bilayer YSbI | ML-r2SCAN+rVV10 (remark: this method failed a lab check) | ideal work of separation 0.243 J/m²
LaRu₂/6H-SiC (0001) contact | ML-r2SCAN with HSE06 band edges (remark: this method failed a lab check) | n-SBH 0.92 eV
Ti₂Sn₂O in No. 123 | ML-DFT (LDA) | formation energy per atom -1.26 eV/atom
ZnSnAs₂ (110) contacted by PtIn₂ (111) | ML-r2SCAN+rVV10 with HSE06 band edges (remark: this method failed a lab check) | n-SBH 0.31 eV